# Approximate values from a learned model for known or invented materials (not simulated directly)

According to ML-r²SCAN+SOC, CsLi3K2Br6 in #12 has a conduction spin splitting of 0.0 meV.